Machine-learning estimates for materials that may not exist.

With ML-DFT-r2SCAN, we obtain for In₂₆.₁Sr₁₇.₄O₅₆.₅ glass (remark: a learned potential made the glass) an ε(0) of 14.4.

With ML-DFT-r2SCAN, we obtain for Si₁₈.₂Al₉.₄Ti₇.₃O₆₅.₁ glass (remark: a learned potential made the glass) an ε(0) of 6.54.

With ML-DFT-r2SCAN, we obtain for Ta₁₃.₉Te₁₄.₂Bi₃.₅O₆₈.₄ glass (remark: a learned potential made the glass) an ε(0) of 22.0.

Calculations on Al₁₂.₁Ti₉.₅Si₇.₇Ga₇.₃O₆₃.₄ glass with ML-DFT-r2SCAN (remark: a learned potential made the glass) yield an ε(0) of 10.3.

Calculations on Al₂₉.₇Si₉.₉Hf₃.₄O₂₈.₅N₂₈.₅ glass with ML-DFT-r2SCAN (remark: a learned potential made the glass) yield an ε(0) of 10.2.

With ML-DFT-r2SCAN, we obtain for amorphous As80Al20 oxide (remark: a learned potential made the glass) an ε(0) of 7.45.

With ML-DFT-r2SCAN, we obtain for tin-tellurium-selenium glass (35 at.% Sn, 30 at.% Te and 35 at.% Se) (remark: a learned potential made the glass) an ε(0) of 31.9.

With ML-DFT-r2SCAN, we obtain for (Hf₀.₄₇Ti₀.₂₈Si₀.₁₇Zr₀.₀₈)O₂ glass (remark: a learned potential made the glass) an ε(0) of 17.4.